Neural-network predictions for materials that may not exist (not simulated directly).

With ML-r²SCAN+rVV10, we obtain for a-La2O3–HfO2–Al2O3 (49.2 mol% La2O3, 46.2 mol% HfO2, 4.6 mol% Al2O3) (remark: a learned potential made the glass) a gravimetric density of 6.99 g cm⁻³. With ML-r²SCAN+rVV10, we obtain for a-SnO2–ZnO–GeO2 (46 mol% SnO2, 36 mol% ZnO, 18 mol% GeO2) (remark: a learned potential made the glass) a gravimetric density of 5.94 g cm⁻³. With ML-r²SCAN+rVV10, we obtain for amorphous Hf53Y23La16Al8 oxide (remark: a learned potential made the glass) a gravimetric density of 7.53 g cm⁻³. Calculations on a-Si$_{0.38}$Ti$_{0.27}$W$_{0.24}$La$_{0.11}$O$_{2.185}$ with ML-r²SCAN+rVV10 (remark: a learned potential made the glass) yield a gravimetric density of 4.13 g cm⁻³. Calculations on a-B$_{39}$C$_{11}$Fe$_{50}$ with ML-DFT (r2SCAN) (remark: a learned potential made the glass) yield a gravimetric density of 6.57 g cm⁻³. With ML-r²SCAN+rVV10, we obtain for a-Nb$_{0.86}$Ga$_{0.14}$O$_{2.36}$ (remark: a learned potential made the glass) a gravimetric density of 4.19 g cm⁻³. Calculations on amorphous Si60Al35Ti5 oxide with ML-r²SCAN+rVV10 (remark: a learned potential made the glass) yield a gravimetric density of 2.50 g cm⁻³. With ML-r²SCAN+rVV10, we obtain for amorphous Al41Te59 (remark: a learned potential made the glass) a gravimetric density of 4.58 g cm⁻³. With ML-DFT (r2SCAN), we obtain for B$_{10}$Co$_{61}$P$_6$Zr$_{23}$ metallic glass (remark: a learned potential made the glass) a gravimetric density of 7.75 g cm⁻³. With ML-r²SCAN+rVV10, we obtain for a-Al$_{0.41}$Ge$_{0.41}$Si$_{0.1}$Ga$_{0.08}$O$_{1.755}$ (remark: a learned potential made the glass) a gravimetric density of 3.68 g cm⁻³. Calculations on amorphous B29Mo47W14Si10 with ML-DFT (r2SCAN) (remark: a learned potential made the glass) yield a gravimetric density of 9.93 g cm⁻³. Calculations on a-Bi$_{0.94}$Si$_{0.06}$O$_{1.53}$ with ML-r²SCAN+rVV10 (remark: a learned potential made the glass) yield a gravimetric density of 8.16 g cm⁻³. Calculations on Fe$_{12}$Pd$_{71}$Ta$_{17}$ metallic glass with ML-DFT (r2SCAN) (remark: a learned potential made the glass) yield a gravimetric density of 11.46 g cm⁻³. Calculations on a-SiZrBO$_x$N$_y$ (Si:Zr:B = 75:20:5, O:N = 50:50) with ML-r²SCAN+rVV10 (remark: a learned potential made the glass) yield a gravimetric density of 3.29 g cm⁻³. Calculations on a-HfTiO$_x$N$_y$ (Hf:Ti = 68:32, O:N = 67:33) with ML-r²SCAN+rVV10 (remark: a learned potential made the glass) yield a gravimetric density of 8.24 g cm⁻³. With ML-r²SCAN+rVV10, we obtain for amorphous Si63Y37 oxynitride with 21% N (remark: a learned potential made the glass) a gravimetric density of 3.68 g cm⁻³.